Output of a DFT surrogate for real and hypothetical materials:

With ML-r²SCAN+rVV10, we obtain for FeAlTe4 (2L) (remark: this method failed a lab check) a work of separation of 0.324 J/m².
Calculations on AuBr (2L) with ML-r²SCAN+rVV10 (remark: this method failed a lab check) yield a work of separation of 0.255 J/m².
Calculations on bilayer CaTeS3 with ML-r²SCAN+rVV10 (remark: this method failed a lab check) yield a work of separation of 0.292 J/m².
Calculations on ZrSbS4 (2L) with ML-r²SCAN+rVV10 (remark: this method failed a lab check) yield a work of separation of 0.289 J/m².
With ML-r²SCAN+rVV10, we obtain for As2O3 (2L) (remark: this method failed a lab check) a work of separation of 0.285 J/m².
Calculations on bilayer YPS4 with ML-r²SCAN+rVV10 (remark: this method failed a lab check) yield a work of separation of 0.217 J/m².
Calculations on FeO(OH) (2L) with ML-r²SCAN+rVV10 (remark: this method failed a lab check) yield a work of separation of 0.912 J/m².
With ML-r²SCAN+rVV10, we obtain for bilayer NaInI4O12 (remark: this method failed a lab check) a work of separation of 0.756 J/m².
With ML-r²SCAN+rVV10, we obtain for bilayer Nb3SBr7 (remark: this method failed a lab check) a work of separation of 0.248 J/m².
With ML-r²SCAN+rVV10, we obtain for Sb2TeSe2 (2L) (remark: this method failed a lab check) a work of separation of 0.311 J/m².
With ML-r²SCAN+rVV10, we obtain for ScI3 (2L) (remark: this method failed a lab check) a work of separation of 0.188 J/m².
Calculations on ThOI2 (2L) with ML-r²SCAN+rVV10 (remark: this method failed a lab check) yield a work of separation of 0.240 J/m².
With ML-r²SCAN+rVV10, we obtain for LaAgP2Te6 (2L) (remark: this method failed a lab check) a work of separation of 0.290 J/m².
With ML-r²SCAN+rVV10, we obtain for TlSiTe3 (2L) (remark: this method failed a lab check) a work of separation of 0.307 J/m².
Calculations on TaNiTe3 (2L) with ML-r²SCAN+rVV10 (remark: this method failed a lab check) yield a work of separation of 0.351 J/m².
Calculations on bilayer CrAsS3 with ML-r²SCAN+rVV10 (remark: this method failed a lab check) yield a work of separation of 0.292 J/m².
Calculations on ZrNiTe2 (2L) with ML-r²SCAN+rVV10 (remark: this method failed a lab check) yield a work of separation of 0.361 J/m².
Calculations on Nb3RhS8 (2L) with ML-r²SCAN+rVV10 (remark: this method failed a lab check) yield a work of separation of 0.356 J/m².
With ML-r²SCAN+rVV10, we obtain for TaCo2Te2 (2L) (remark: this method failed a lab check) a work of separation of 0.378 J/m².
Calculations on NaIO2 (2L) with ML-r²SCAN+rVV10 (remark: this method failed a lab check) yield a work of separation of 0.443 J/m².
Calculations on NdBiTe3 (2L) with ML-r²SCAN+rVV10 (remark: this method failed a lab check) yield a work of separation of 0.289 J/m².
With ML-r²SCAN+rVV10, we obtain for bilayer SnSe2S6 (remark: this method failed a lab check) a work of separation of 0.257 J/m².
Calculations on bilayer Mg3Cu2O4Br2 with ML-r²SCAN+rVV10 (remark: this method failed a lab check) yield a work of separation of 0.291 J/m².
Calculations on Ti2TlSe3 (2L) with ML-r²SCAN+rVV10 (remark: this method failed a lab check) yield a work of separation of 0.383 J/m².
With ML-r²SCAN+rVV10, we obtain for CrCu2Se4 (2L) (remark: this method failed a lab check) a work of separation of 0.354 J/m².
Calculations on Ta3SeI7 (2L) with ML-r²SCAN+rVV10 (remark: this method failed a lab check) yield a work of separation of 0.264 J/m².
With ML-r²SCAN+rVV10, we obtain for TaSe2Br2 (2L) (remark: this method failed a lab check) a work of separation of 0.231 J/m².
Calculations on bilayer CdC4Br2H4Cl2 with ML-r²SCAN+rVV10 (remark: this method failed a lab check) yield a work of separation of 0.208 J/m².
With ML-r²SCAN+rVV10, we obtain for Pt2GaS3 (2L) (remark: this method failed a lab check) a work of separation of 0.495 J/m².
Calculations on AlBr3 (2L) with ML-r²SCAN+rVV10 (remark: this method failed a lab check) yield a work of separation of 0.166 J/m².
Calculations on CdSeO3(H2O) (2L) with ML-r²SCAN+rVV10 (remark: this method failed a lab check) yield a work of separation of 0.256 J/m².
With ML-r²SCAN+rVV10, we obtain for Sr2CoO2Br2 (2L) (remark: this method failed a lab check) a work of separation of 0.334 J/m².